Machine-learning estimates for real and hypothetical materials:

When CH3CuO4Se (space group P-1) is calculated with ML-r2SCAN+rVV10, the longitudinal sound velocity vL is 3.75 km/s.
When Ba2Y5PbF23 (space group P2_1, monoclinic) is calculated with ML-r2SCAN shifted to the HSE06 gap, the static index of refraction (electronic only) is 1.534.
When TlAgMn2Cl6 (space group R32) is calculated with ML-DFT-HSE06, the predicted minimum direct band gap with spin-orbit coupling is 4.40 eV.
When Na2CeSe3 (space group R32, rhombohedral) (T/K = 300) is calculated with ML-DFT-r2SCAN, the lattice component of thermal conductivity (κl) is 1.54 W/(m·K).
When AcEuSe3 (space group Pna2_1, orthorhombic) is calculated with ML-DFT-HSE06, the refractive index n is 2.92.
When HfZr3CN3 (space group Pm, monoclinic) is calculated with ML-DFT-r2SCAN, the predicted energy gap including spin-orbit interaction is 0.01 eV.
We ran ML-DFT-r2SCAN on Zr2Al7Si4Tc2Pd (space group R-3m, rhombohedral) and found that its CIELAB lightness is 74.7.
When TaV2N6 (space group C2/m, monoclinic) is calculated with ML-r2SCAN+rVV10, the spin-orbit-corrected cohesive energy E_coh is 6.00 eV atom⁻¹.
We ran ML-r2SCAN+rVV10 on the (01-12) surface of BaCa2As2 (space group P-3m1) and found that its predicted band gap at the surface is 1.75 eV.
We ran ML-DFT-r2SCAN on ScTaPt4Rh2 (space group Cmm2, orthorhombic) and found that its σ_abs/V for a small spherical nanoparticle in water at λ = 700–1350 nm is 3.98 μm²/μm³.
We ran ML-r2SCAN+rVV10 on Y8Ge3AsTe3 (space group R-3m, rhombohedral) and found that its spin-orbit-corrected cohesive energy E_coh is 5.10 eV atom⁻¹.
We ran ML-r2SCAN+rVV10 on AcGa2ScS6 (space group R3) and found that its predicted ∂Eg/∂(ln V) is -0.21 eV.
We ran ML-DFT-r2SCAN on LaPd2P2 (space group I4/mmm) and found that its imaginary part of the dielectric constant due to interband transitions at 0.5 eV is 15.9.
We ran ML-DFT-r2SCAN on LaY7Zn20Ni4 (space group P1, triclinic) and found that its rms Fermi velocity ⟨v_F²⟩^(1/2) is 3.17 ×10⁵ m/s.
When Sr3Ta2GeO10 (space group P1, triclinic) is calculated with ML-DFT-r2SCAN, the intensity of the strongest infrared line is 1874 km/mol.
When Rh8Hf (space group I4/mmm) is calculated with ML-DFT-r2SCAN, the volume per atom is 14.3 Å³ per atom.
When Fr4InI5 (space group I4, tetragonal) is calculated with ML-DFT-HSE06, the predicted energy gap including spin-orbit interaction is 3.36 eV.
We ran ML-r2SCAN+rVV10 on amorphous Sb70Zn30 oxide (remark: a learned potential made the glass) and found that its mean cationic coordination number ⟨CN⟩ is 5.12.
When PrRh2Ga2 (space group I4/mmm, tetragonal) is calculated with ML-DFT-r2SCAN, the largest phonon DOS gap is 13 cm^-1.
We ran ML-DFT-r2SCAN on Ti4V2Mo5 (space group P-1) and found that its DOS at EF with SOC is 1.04 per eV per atom.
We ran ML-DFT-r2SCAN on PbGd2BeO5 (space group Pna2_1, orthorhombic) and found that its tensile modulus is 157 GPa.
When RbMnAsO6 (space group P312, trigonal) is calculated with ML-r2SCAN+U shifted to the HSE06 gap, the static index of refraction (electronic only) is 2.00.
When ordered Mg2Ge0.5Si0.5 (space group P4/mmm, tetragonal) is calculated with ML-r2SCAN shifted to the HSE06 gap, the optical birefringence at 589 nm is 0.046.
We ran ML-DFT-r2SCAN on Ir8Si (space group Cmmm) and found that its heat of formation with spin-orbit effects included is -0.09 eV atom⁻¹.